At the ML-r2SCAN level, tetragonal RbKCaH4 (space group I4mm, #107) shows a polaron binding energy for electrons of 228 meV.
At the ML-r²SCAN+rVV10 and r²SCAN level, orthorhombic SnP2S6 (space group Pmmn, #59) shows a polaron binding energy for electrons of 27 meV.
At the ML-r2SCAN level, tetragonal Y2Hf2W3O16 (space group I-4m2, #119) shows a polaron binding energy for electrons of 235 meV.
At the ML-r2SCAN level, monoclinic CsPO3 (cesium metaphosphate) (space group P2_1/c, #14) shows a polaron binding energy for electrons of 135 meV.
At the ML-r2SCAN level, monoclinic LiMg3Bi3PdCl4O8 (space group Cc, #9) shows a polaron binding energy for electrons of 157 meV.
According to ML-r²SCAN+rVV10 and r²SCAN, monoclinic Rb3Ba2CaSe8 (space group C2, #5) has a polaron binding energy for electrons of 48 meV.
According to ML-r²SCAN+rVV10 and r²SCAN, La(SH)3 (space group P63/m) has a polaron binding energy for electrons of 98 meV.
According to ML-r2SCAN, MgAl4O7 (space group Pmn21) has a polaron binding energy for electrons of 171 meV.
At the ML-r2SCAN level, tetragonal LuSbO4 (space group I4_1/amd, #141) shows a polaron binding energy for electrons of 107 meV.
According to ML-r²SCAN+rVV10 and r²SCAN, GdSeBr (space group Pnma) has a polaron binding energy for electrons of 98 meV.
According to ML-r2SCAN, rhombohedral Ga3O3(AsO4) (space group R3m, #160) has a polaron binding energy for electrons of 104 meV.
According to ML-r2SCAN, orthorhombic SrSO4 (strontium sulfate) (space group Pnma, #62) has a polaron binding energy for electrons of 167 meV.
According to ML-r2SCAN, monoclinic Na4Sc3InSi8O24 (space group P2, #3) has a polaron binding energy for electrons of 187 meV.
According to ML-r2SCAN, triclinic K3Np2TaV6O24 (space group P-1, #2) has a polaron binding energy for electrons of 257 meV.
At the ML-r²SCAN+rVV10 and r²SCAN level, Ba2MgTe3 (space group P-3m1) shows a polaron binding energy for electrons of 34 meV.
According to ML-r²SCAN+rVV10 and r²SCAN, tetragonal Ba4Sb2Se (space group I-42d, #122) has a polaron binding energy for electrons of 22 meV.
According to ML-r²SCAN+rVV10 and r²SCAN, monoclinic Ba2Sc2O2S3 (space group C2/m, #12) has a polaron binding energy for electrons of 127 meV.
According to ML-r²SCAN+rVV10 and r²SCAN, Zr2Al2In4TeS12 (space group P21/c) has a polaron binding energy for electrons of 55 meV.
At the ML-r2SCAN level, orthorhombic Li3GaTe3 (space group Pnma, #62) shows a polaron binding energy for electrons of 37 meV.
According to ML-r2SCAN, Cd2OS (space group Cmc21) has a polaron binding energy for electrons of 19 meV.
At the ML-r²SCAN+rVV10 and r²SCAN level, K2YBiTe4 (space group P2/m) shows a polaron binding energy for electrons of 22 meV.
According to ML-r2SCAN, monoclinic Sr2LaPO6 (space group P2_1/c, #14) has a polaron binding energy for electrons of 254 meV.
At the ML-r2SCAN level, Cs4Rb2Zn2O5 (space group C2/m) shows a polaron binding energy for electrons of 88 meV.
According to ML-r²SCAN+rVV10 and r²SCAN, LiTlS2 (space group I-42d) has a polaron binding energy for electrons of 29 meV.
At the ML-r2SCAN level, orthorhombic Ca3BCNCl2 (space group Pnma, #62) shows a polaron binding energy for electrons of 105 meV.
According to ML-r²SCAN+rVV10 and r²SCAN, LiBi2SO3F9 (space group Cc) has a polaron binding energy for electrons of 347 meV.
At the ML-r2SCAN level, orthorhombic CuInZrSe3 (space group Cmcm, #63) shows a polaron binding energy for electrons of 26 meV.
At the ML-r2SCAN level, triclinic Al4Te4H3O16F (space group P-1, #2) shows a polaron binding energy for electrons of 274 meV.
At the ML-r2SCAN level, monoclinic Ba2BiAlO6 (space group P2_1/m, #11) shows a polaron binding energy for electrons of 99 meV.
According to ML-r2SCAN, orthorhombic Ca2Ga2O5 (space group Pbca, #61) has a polaron binding energy for electrons of 127 meV.
According to ML-r2SCAN, monoclinic SrBa3Ti4O12 (space group Pm, #6) has a polaron binding energy for electrons of 201 meV.
At the ML-r2SCAN level, monoclinic SrAgYS3 (space group P2_1/m, #11) shows a polaron binding energy for electrons of 57 meV.